Rough figures, taken from calculations and perturbed at random

{"formula": "polar orthorhombic HfO2", "case": "Sr substituting for Hf and Sr at a site normally held by Hf side by side", "xc": "approximate HSE06", "-1/-2 charge-state transition energy above the VBM [eV]": 0.9}
{"formula": "θ-Al2O3", "case": "nearest-neighbor pair of fluorine on the oxygen site and a F_O substitution", "xc": "approximate HSE06", "thermodynamic charge transition level (0/-1) from the valence band [eV]": 6.03}
{"formula": "Hf0.5Zr0.5O2 in hafnia's polar orthorhombic form, with Hf and Zr in alternate (001) planes", "case": "nearest-neighbour pair of a vacancy left by a missing O atom and Ga substituting for Hf", "xc": "approximate HSE06", "thermodynamic +1/-1 level above the valence band [eV]": 3.58}